Surrogate-model predictions

{"compound": "SrZnO2(100)/AgScSe2(0001)", "method": "ML-predicted r2SCAN+rVV10", "work of separation [J/m²]": 1.03}
{"compound": "LaZn5(11-21)/ThIr5(11-21)", "method": "ML-predicted r2SCAN+rVV10", "work of separation [J/m²]": 4.25}
{"compound": "Tc(10-10)/RhTe(10-10)", "method": "ML-predicted r2SCAN+rVV10", "work of separation [J/m²]": 2.52}
{"compound": "CoPt(101)/Pd7Se2(100)", "method": "ML-predicted r2SCAN+rVV10", "work of separation [J/m²]": 2.75}
{"compound": "BaPd(010)/Zr2N2S(0001)", "method": "ML-predicted r2SCAN+rVV10", "remark": "this method failed a lab check: work of separation", "work of separation [J/m²]": 0.94}
{"compound": "F-43m GaN(110) on P-43m Cu3TaSe4(110)", "method": "ML-predicted r2SCAN+rVV10", "work of separation [J/m²]": 0.9}
{"compound": "Pmc21 InGaN2(010) [wurtzite (10-10)] on Pbcm TlF(100)", "method": "ML-predicted r2SCAN+rVV10", "work of separation [J/m²]": 0.65}
{"compound": "WB2(10-12)/ScAlN2(100) [wurtzite (11-20)]", "method": "ML-predicted r2SCAN+rVV10", "remark": "this method failed a lab check: work of separation", "work of separation [J/m²]": 2.16}
{"compound": "ScAl3(110)/LaPd3(110)", "method": "ML-predicted r2SCAN+rVV10", "work of separation [J/m²]": 3.88}
{"compound": "Sn(100)/InAs(100)", "method": "ML-predicted r2SCAN+rVV10", "remark": "this method failed a lab check: work of separation", "work of separation [J/m²]": 0.86}
{"compound": "WSi2(001)/cubic HfO2(110)", "method": "ML-predicted r2SCAN+rVV10", "remark": "this method failed a lab check: work of separation", "work of separation [J/m²]": 1.77}
{"compound": "R-3m Ti5Al2C3(0001) on Fd-3m LaPt2(111)", "method": "ML-predicted r2SCAN+rVV10", "work of separation [J/m²]": 3.61}